Estimated by a model fitted to DFT

Calculations on a hexagonal Mg(0001)/cubic Ir(110) stack with ML-predicted r2SCAN+rVV10 yield a work of separation of 4.21 J/m².
With ML-predicted r2SCAN+rVV10, we obtain for a trigonal Ti2O(10-10)/cubic ZnS(111)B stack (remark: this method failed a lab check: work of separation) a work of separation of 2.92 J/m².
With ML-predicted r2SCAN+rVV10, we obtain for a hexagonal La(0001)/tetragonal Co2B(101) stack a work of separation of 3.56 J/m².
Calculations on a cubic Th(111)/hexagonal NbN(10-10) stack with ML-predicted r2SCAN+rVV10 yield a work of separation of 3.42 J/m².
Calculations on a hexagonal Lu(0001)/orthorhombic RuAl2(101) stack with ML-predicted r2SCAN+rVV10 (remark: this method failed a lab check: work of separation) yield a work of separation of 3.31 J/m².
With ML-predicted r2SCAN+rVV10, we obtain for the Si-terminated RuSi(111)/Ir(001) interface (remark: this method has passed no lab check, and failed one on pairs that react) a work of separation of 4.87 J/m².
With ML-predicted r2SCAN+rVV10, we obtain for a cubic PdCu3(100)/cubic TiC(100) stack a work of separation of 2.71 J/m².
With ML-predicted r2SCAN+rVV10, we obtain for a cubic Ta(100)/tetragonal Ni3P(110) stack a work of separation of 4.33 J/m².
With ML-predicted r2SCAN+rVV10, we obtain for a monoclinic Ta2Te3(20-1)/cubic Co(110) stack a work of separation of 1.3 J/m².
Calculations on a tetragonal AlGaAs2(112) [zincblende (110)]/cubic AlP(100) stack with ML-predicted r2SCAN+rVV10 yield a work of separation of 1.49 J/m².
With ML-predicted r2SCAN+rVV10, we obtain for a cubic CaS(100)/rhombohedral KNdTe2(10-11) stack a work of separation of 0.27 J/m².
With ML-predicted r2SCAN+rVV10, we obtain for a hexagonal AuSn(10-10)/monoclinic Ni3Sn4(100) stack a work of separation of 1.98 J/m².
Calculations on the SrO(110)/Ca(111) interface with ML-predicted r2SCAN+rVV10 (remark: this method failed a lab check: a work of adhesion's change between two substrates) yield a work of separation of 1.2 J/m².
With ML-predicted r2SCAN+rVV10, we obtain for a cubic Au(111)/tetragonal Nb5Se4(110) stack a work of separation of 1.38 J/m².
Calculations on the SrF2(110)/Ta(110) interface with ML-predicted r2SCAN+rVV10 (remark: this method failed a lab check: a work of adhesion's change between two substrates) yield a work of separation of 0.75 J/m².
Calculations on Ni(111) on LaGaO3(100) (orthorhombic perovskite structure) with ML-predicted r2SCAN+rVV10 (remark: this method failed a lab check: a work of adhesion's change between two substrates) yield a work of separation of 1.68 J/m².